{"compound": "IrPtTiZn", "space_group": "F-43m, #216", "method": "ML-r2SCAN", "400–700 nm absorption cross section per volume of a sphere in water in the small-particle limit [μm²/μm³]": 10.3}